Surrogate-model predictions

hexagonal PtSn(101̄0)/tetragonal titanium hydride (101); estimated r2SCAN+rVV10; work of separation 1.2 J/m²
orthorhombic AlGaN₂(100) [wurtzite (11-20)]/tetragonal Ba₄Sb₂O(001); estimated r2SCAN+rVV10; work of separation 1 J/m²
trigonal calcium magnesium nitride (0001)/hexagonal sodium antimonide (0001); estimated r2SCAN+rVV10; work of separation 0.4 J/m²
orthorhombic hafnium digermanide (010)/cubic TbMg(100); estimated r2SCAN+rVV10; work of separation 3.2 J/m²
cubic nickel monoaluminide (111)/cubic carbon(110); estimated r2SCAN+rVV10 (remark: this method failed a lab check: work of separation); work of separation 4.1 J/m²
tetragonal protactinium(110)/cubic zinc aluminate (110); estimated r2SCAN+rVV10 (remark: this method failed a lab check: work of separation); work of separation 2.6 J/m²
tetragonal lanthanum oxybromide (001)/orthorhombic barium magnesium fluoride (010); estimated r2SCAN+rVV10; work of separation 0.4 J/m²
aluminum(001) bonded to hafnium germanate (001); estimated r2SCAN+rVV10 (remark: this method failed a lab check: a work of adhesion's change between two substrates); work of separation 1.5 J/m²
cubic yttrium nitride (100)/rhombohedral cadmium cyanamide (011̄2); estimated r2SCAN+rVV10; work of separation 1 J/m²
orthorhombic nickel monoboride (010)/monoclinic Pt₃Si(111̄); estimated r2SCAN+rVV10; work of separation 3 J/m²
monoclinic arsenic trisulfide (010)/rhombohedral calcium stannate (101̄4); estimated r2SCAN+rVV10; work of separation 0.5 J/m²
orthorhombic Nb₂B₃(010)/tetragonal magnesium fluoride (101); estimated r2SCAN+rVV10 (remark: this method failed a lab check: work of separation); work of separation 0.8 J/m²
cubic strontium titanate (110)/orthorhombic calcium titanate (100); estimated r2SCAN+rVV10; work of separation 2.8 J/m²
cubic palladium(110)/rhombohedral cuprous chromite (11̄02); estimated r2SCAN+rVV10 (remark: this method failed a lab check: work of separation); work of separation 1.8 J/m²
Fm-3m CoSi2(111) on Fdd2 Au2O3(100); estimated r2SCAN+rVV10 (remark: this method failed a lab check: work of separation); work of separation 4 J/m²
cubic ruthenium aluminide (110)/orthorhombic Ba₂ZnBi₂(011); estimated r2SCAN+rVV10 (remark: this method failed a lab check: work of separation); work of separation 1.9 J/m²
rhombohedral KErS₂(0001)/orthorhombic calcium sulfate (100); estimated r2SCAN+rVV10; work of separation 0.3 J/m²
I41/a BaWO4(112) on Cmce KO(111); estimated r2SCAN+rVV10; work of separation 0.3 J/m²
orthorhombic germanium monosulfide (001)/cubic ScAuSn(110); estimated r2SCAN+rVV10; work of separation 1.2 J/m²
tetragonal ditantalum boride (001)/cubic ThRh₃(100); estimated r2SCAN+rVV10; work of separation 6.5 J/m²
cubic Ba₃SnO(111)/rhombohedral RbDyO₂(101̄4); estimated r2SCAN+rVV10 (remark: this method failed a lab check: work of separation); work of separation 0.9 J/m²
cubic strontium fluoride (110)/cubic cesium fluoride (100); estimated r2SCAN+rVV10; work of separation 0.4 J/m²
P6222 TaGe2(0001) on P-3m1 HfS2(0001); estimated r2SCAN+rVV10 (remark: this method failed a lab check: work of separation); work of separation 0.8 J/m²
cubic ZrRu(110)/cubic SiC₂N₄(110); estimated r2SCAN+rVV10 (remark: this method failed a lab check: work of separation); work of separation 1.3 J/m²
hexagonal ytterbium disilicide (101̄1)/tetragonal VNi₃(101); estimated r2SCAN+rVV10; work of separation 3.8 J/m²
Pm-3m AuZn(100) on Pa-3 PdSb2(110); estimated r2SCAN+rVV10; work of separation 1.9 J/m²
hexagonal trititanium aluminide (0001)/cubic BaNbO₃(100); estimated r2SCAN+rVV10; work of separation 2.7 J/m²
P63/mmc Be(10-11) on P4/nmm BaZrN2(001); estimated r2SCAN+rVV10 (remark: this method failed a lab check: work of separation); work of separation 1 J/m²
cubic cesium(111)/cubic PtIn₂(111); estimated r2SCAN+rVV10; work of separation 0.8 J/m²
rhombohedral HgIn(101̄4)/cubic niobium-germanium(100); estimated r2SCAN+rVV10; work of separation 2.5 J/m²
titanium disilicide (021) [Cmcm]/cubic barium fluoride (110); estimated r2SCAN+rVV10 (remark: this method failed a lab check: work of separation); work of separation 0.4 J/m²
orthorhombic ScAlN₂(100) [wurtzite (11-20)]/orthorhombic barium zinc fluoride (110); estimated r2SCAN+rVV10; work of separation 1.4 J/m²